Predictions of a model fitted to DFT for materials that may not exist (not simulated directly):

With ML-HSE, we obtain for glassy Ga5Ge7Sb23Se65 (remark: a learned potential made the glass) a predicted gap without tail states of 1.94 eV.